Properties predicted by machine learning:

The (01-12) surface of Li3GdCdSi7P4 in R-3c (from the bulk band edges) was studied in ML-r2SCAN meta-GGA, where its IP equals 4.4 eV.
Within ML-r2SCAN meta-GGA, a (010) slab of SrHf2O5 in C2/m (from the bulk band edges) is found to have an IP of 5.6 eV.
The (010) surface of Co3Ir4(PO4)6 in P-1 (from the bulk band edges) was studied in ML-r2SCAN+U, where its IP equals 6.1 eV.
A (11-20) slab of RbK2Cu3As2 in R-3m (from the bulk band edges) was studied in ML-HSE06 hybrid DFT, where its IP equals 3.1 eV.
A (10-10) slab of CaFe9ZrO15(BO3) in P6_3/m (from the bulk band edges) was studied in ML-HSE06 hybrid DFT, where its IP equals 7.2 eV.
The (11-1) surface of GdNbO4 in C2/c (from the bulk band edges) was studied in ML-HSE06 hybrid DFT, where its IP equals 6.4 eV.
Within ML-HSE06 hybrid DFT, a (100) slab of C21H13SrNO4 in P-1 (from the bulk band edges) is found to have an IP of 6.1 eV.
A (100) slab of Ba2CaPuSe5 in P-42_1m (from the bulk band edges) was studied in ML-HSE06 hybrid DFT, where its IP equals 5.4 eV.